Rough figures, taken from calculations and perturbed at random.

The approximate r²SCAN with HSE06 band edges number for the E$_c$ − E$_F$ at the interface of the TaNi$_3$/GaN(000$\bar{1}$) interface (remark: this method failed its lab check) is 1.59 eV.
When the junction between ZnCdS (62.5% Zn) and ZnSe, strained to Zn$_{0.625}$Cd$_{0.375}$S (110) is treated with approximate HSE06 with spin–orbit coupling, the E$_v$(Zn$_{0.625}$Cd$_{0.375}$S) - E$_v$(ZnSe) is -0.8 eV.
According to approximate r²SCAN+rVV10 with HSE06 band edges, the E$_c$(BaMg$_2$P$_2$) - E$_c$(Bi$_2$Se$_3$O$_{10}$) for P-3m1 BaMg2P2(0001) on C2/c Bi2Se3O10(110) equals -0.19 eV.
The approximate r2SCAN value of the ε(2-/3-) − E$_v$ for a carbon–vacancy defect pair ($\mathrm{C_{O}}$–$\mathrm{v_{O}}$) in sapphire (Al$_2$O$_3$) (remark: the host may rearrange around C_O–v_O(-2); the host may rearrange around C_O–v_O(-3); a lower state of C_O–v_O(-3) may be missing) is 7.30 eV.
Based on approximate HSE06, the metastable ε(0/-) − E$_v$ for an aluminum–hydrogen defect pair ($\mathrm{Al_{Hf}}$–$\mathrm{H_{i}}$) in ferroelectric orthorhombic HfO$_2$ is estimated at 5.8 eV.
The approximate r²SCAN+rVV10 with HSE06 band edges value of the E$_c$(Mo$_{0.25}$W$_{0.75}$Se$_2$) - E$_c$(HfSe$_2$) for a bilayer with Mo$_{0.25}$W$_{0.75}$Se$_2$ on top of HfSe$_2$ is 0.4 eV.
